Surrogate-model predictions

Formula & Symmetry & Case & Theory & Remark & Result \\
\hline
monoclinic ZrO2 & P21/c & Co atom at an interstitial site next to a F atom at an interstitial site & surrogate HSE06 & - & binding energy for E_F pinned at the conduction band's bottom 0.21 eV \\
polar orthorhombic HfO2 & Pca21 & Re on Hf's site next to Zr on Hf's site & ML-predicted HSE06 & shallow levels aren't counted & energy of the 0/-1 transition above the valence band top 4.61 eV \\
zinc-blende GaAs & - & complex of bromine substituting for arsenic and nickel replacing a gallium atom & ML-HSE06 & shallow levels aren't counted & (+1/-1) level measured from the valence band maximum 1.29 eV \\
GaN & P63mc & Zr interstitial [+4], wurtzite & estimated r2SCAN & - & migration barrier 1.7 eV \\
β-Si3N4 & - & Sr on the Si sublattice next to As at a site normally held by Si & ML-predicted HSE06 & - & binding energy of the neutral pair 3.63 eV \\
bixbyite In2O3 & - & P_O-W_In complex & surrogate HSE06 & - & pair binding energy (P_O(+5) + W_In(+3) → P_O–W_In(+8)) -3.75 eV \\
3C-SiC & - & C replacing a Si atom paired with a K interstitial & estimated HSE06 & - & binding energy (positive if they attract) (C_Si(0) + K_i(+1) → C_Si–K_i(+1)) 0.41 eV \\
β-Ga2O3 & C2/m & N on O's site next to interstitial Na & ML-estimated HSE06 & shallow levels aren't counted & +2/+1 level, VBM-referenced 1.37 eV \\
alpha-quartz SiO2 & P3221 & Ca_Si-Li_Si complex & estimated HSE06 & - & binding energy (positive if they attract) (Ca_Si(0) + Li_Si(-1) → Ca_Si–Li_Si(-1)) 3.86 eV \\
ZnSe & - & -2 state of the Ag_Zn–V_Zn complex, zinc-blende & surrogate HSE06 & - & migration barrier 1.43 eV \\
In0.5Ga0.5As, with In and Ga in alternate (001) planes (the real alloy is mostly random) & - & Mg on Ga's site next to Zr on In's site & surrogate HSE06 & - & binding energy (positive if they attract) (Fermi level at mid-gap) 0.28 eV \\
diamond cubic Si & Fd-3m & interstitial Co next to interstitial vanadium (V, which isn't a vacancy) & ML-predicted HSE06 & shallow levels aren't counted & (2+/1+) thermodynamic transition level above the valence band edge 0.45 eV \\
rhombohedral LaAlO3 & - & complex of a B atom occupying a La site and Ca at an Al site & surrogate HSE06 & - & binding energy at E_F = the valence band's top 1.01 eV \\
Hf0.5Zr0.5O2 in hafnia's polar orthorhombic form, with Hf and Zr in alternate (001) planes & - & P substituting for Zr with Na at a site normally held by Zr as its nearest neighbour & estimated HSE06 & - & binding energy for Na_Zr(-3) + P_Zr(+1) → Na_Zr–P_Zr(-2) 1.13 eV \\
InGaZnO4 & P2/m & single Na atom replacing Ga in the first coordination shell of Ca substituting for Ga, an ordered alloy & ML-estimated HSE06 & - & binding energy (positive if they attract) (Ca_Ga(+1) + Na_Ga(0) → Ca_Ga–Na_Ga(+1)) 0.99 eV \\
wurtzite BeO & P63mc & Be on O's site next to Sc on Be's site & ML-HSE06 & shallow levels aren't counted & +1/0 ionization level above the VBM 4.26 eV \\